Surrogate-model predictions for known or invented materials (not first-principles results):

When tetragonal calcium vanadium oxide Ca2VO4 (I41/amd, tetragonal) is calculated with ML-r2SCAN+U, the d ln μ/d ln V of the magnetic moment μ is 0.17.
We ran ML-r²SCAN on monoclinic Sr-Hg-Co-Al compound SrHg2Co4Al2 (C2/m, monoclinic) and found that its d ln μ/d ln V of the magnetic moment μ is 0.56.
We ran ML-r2SCAN+U on rhombohedral CoCu3As4O12 (R-3m, rhombohedral) and found that its d ln μ/d ln V of the magnetic moment μ is 0.16.
We ran ML-r²SCAN on Ta4VAl (P4/mmm) and found that its d ln μ/d ln V of the magnetic moment μ is 4.62.
When tetragonal Fe-Os-Zn compound FeOs5Zn4 (P4/mmm, tetragonal) is calculated with ML-r²SCAN, the d ln μ/d ln V of the magnetic moment μ is 1.14.
When tetragonal Nb-Cr-Ru compound Nb4CrRu3 (P4/mmm, tetragonal) is calculated with ML-r²SCAN, the d ln μ/d ln V of the magnetic moment μ is 7.55.
We ran ML-r²SCAN on Ta18Ru7 (I4/mmm) and found that its d ln μ/d ln V of the magnetic moment μ is 5.88.
We ran ML-r²SCAN on trigonal europium scandium manganese oxide Eu3ScMn2O9 (P-3m1, trigonal) and found that its d ln μ/d ln V of the magnetic moment μ is 0.15.